Learned estimates of DFT results for possibly hypothetical materials:

| Crystal | Symmetry | Case | Method | Remark | Result |
|---|---|---|---|---|---|
| HfNi3 | Pm-3m | - | ML-r²SCAN | - | formation energy -0.45 eV per atom |
| YScO3 | Ibca, No. 73 | Mg at the Sc position, growth conditions most conducive to defect formation | ML-r²SCAN with HSE06 band edges | further charges may be stable | E_form (EF at midgap) -0.04 eV |
| a-HfO2–Tc3Ru interface | - | - | ML-r²SCAN | a learned potential made the glass | work of adhesion Wad for rigid separation 2.47 J/m2 |
| Be2HfN2 | P6_3/mmc, No. 194 | - | ML-r²SCAN | - | bulk modulus K 247 GPa |